Compound & Symmetry & Functional & Result \\
\hline
Cs$_2$LiSbS$_4$ & Fddd, orthorhombic & ML-r²SCAN and r²SCAN+rVV10 & electronic permittivity 3.53 \\
amorphous Ta54Si32Sr14 oxide & - & an ML model of a learned potential & density 5.34 g/cm³ \\